At the ML-r²SCAN level, the (012) surface of Sr3CdB8S16 (space group P222) (from the bulk band edges) shows an ionisation energy of 6.13 eV.

According to ML-HSE06+D3, AgBaCaGaO$_3$S (space group P4/nmm) has a heat of formation of -2.08 eV per atom.

According to ML-HSE06 + spin-orbit coupling, an Al$_{0.375}$Ga$_{0.625}$N/In$_{0.3125}$Al$_{0.5625}$Ga$_{0.125}$N heterostructure on GaN(10$\bar{1}$0) (remark: this method failed a lab check) has a CBM of In$_{0.3125}$Al$_{0.5625}$Ga$_{0.125}$N relative to Al$_{0.375}$Ga$_{0.625}$N of -0.66 eV.

According to ML-r²SCAN, TbNi2SnOs2 (space group P-31m, No. 162) has an incompressibility of 177 GPa.